Al5CdF17 [Cc] / ML-DFT (r2SCAN) / hole effective mass: 20.5 m_e
AuGaS2 [Pccm] / ML-r2SCAN+rVV10 / hole effective mass: 0.50 m_e
CrIn2O8Sb [Cmmm] / ML-r2SCAN+U / hole effective mass: 2.21 m_e
Cs4Se4Zr [I-42m] / ML-r2SCAN+rVV10 / hole effective mass: 4.1 m_e